{"formula": "cubic ZnSe (110) grown on orthorhombic SrSnO₃ (001)", "xc": "ML-r²SCAN+rVV10", "minimum distance across the interface d_min [angstrom]": 1.97}
{"formula": "P63/mmc Ti(0001) on I4/mmm Pa(110)", "xc": "ML-r²SCAN+rVV10", "minimum distance across the interface d_min [angstrom]": 2.82}
{"formula": "tetragonal Ta₃B₂ (110) grown on cubic Mg₂Ge (111)", "xc": "ML-r²SCAN+rVV10", "minimum distance across the interface d_min [angstrom]": 2.43}
{"formula": "cubic AlP (110) grown on tetragonal NbP (101)", "xc": "ML-r²SCAN+rVV10", "minimum distance across the interface d_min [angstrom]": 2.27}